Machine-learning estimates for known or invented materials (not calculations):

[ML-r2SCAN+U] orthorhombic YNa₅Br₂Cl₆ (Cmmm): conduction-band effective mass = 4 m_0